Within ML-r2SCAN, F19O2Pa3Pb3Ta (space group P1) is found to have an ε_∞ of 3.06.

K4Mg2O15Pt4W (space group P-3m1) was studied in ML-HSE06, where its ε_∞ equals 3.94.

Within ML-r2SCAN+U and HSE06, the barium nickel fluoride BaNiF4 (space group P-62m) is found to have an ε_∞ of 2.43.

Within ML-HSE06, RbC2O3N2H3 (space group P21/m) is found to have an ε_∞ of 2.60.